Please note that all values here are machine-learned estimates of the indicated method's results, not actual calculations or measurements. Some random noise has been added.

For the binding energy of the Mg_Ga substitutional defect paired with a single Fe interstitial at nearest-neighbour distance in GaP (F-43m) (remark: all defects neutral), estimated HSE06 yields about 2.2 eV.
Property: pair stabilization energy (energy saved by combining two neutral defects into a neutral complex); system: a single Mo interstitial and the Nb interstitial on neighbouring sites in TiO2 (I41/amd); estimated HSE06 value: 0.32 eV.
Going by estimated HSE06, the association energy (energy released on pairing, with all species neutral) for the first-neighbour pair formed by the Na interstitial and Al at an interstitial site in CeO2 (Fm-3m) should be 1.2 eV.
For a pair of adjacent defects in hexagonal La2O3 comprising the In-on-La substitution and substitutional C on the O site, estimated HSE06 gives the pair binding energy (energy of the isolated neutral defects minus that of the neutral pair) as 1.08 eV.
When the first-neighbour pair formed by As on the O sublattice and Ag at a site normally held by Ce in fluorite CeO2 is treated with estimated HSE06, the neutral-state binding energy is 3.80 eV.
For the 1NN complex of one C atom in an interstitial position with a single Co interstitial in bulk 2H-WS2 (remark: all defects neutral), the pairwise binding energy expected from estimated HSE06 is about 0.3 eV.
For monolayer MoTe2 with a single Mo vacancy sitting right next to a single F adatom, the neutral binding energy (referenced to the two isolated neutral defects, positive if pairing is favoured) at the estimated HSE06 level of theory is 1.3 eV.
If estimated HSE06 is used for the nearest-neighbour configuration of one F atom in place of a host As atom and substitutional Mn on the B site in zinc-blende BAs, the resulting pair binding energy (neutral charge states, negative if unbound) is 1.3 eV.
The short answer is that the estimated HSE06 pairing energy (isolated neutral defects minus neutral pair, positive if bound) for Y2O3 with the Mn_i defect sitting right next to Ba at a site normally held by Y is 4.5 eV.
For a pair of adjacent defects in monolayer WS2 comprising an extra Al atom on the monolayer and Co at a site normally held by W (remark: all defects neutral), the estimated HSE06 defect-defect binding energy is about 3.02 eV.
The estimated HSE06 functional places the defect-pair binding energy (all species neutral, positive for attraction) for CeO2 with an extra Sc atom between lattice sites sitting right next to H at an interstitial site at 1.1 eV.
The estimated HSE06 number for the neutral-pair binding energy of a pair of adjacent defects in GaAs (F-43m) comprising a vacant As site and Pt at a site normally held by Ga is 2.1 eV.
For a complex of C on the W sublattice and substitutional C on the S site at nearest-neighbour separation in WS2 (P63/mmc), estimated HSE06 gives the defect-pair binding energy (all species neutral, positive for attraction) as about 1.8 eV.
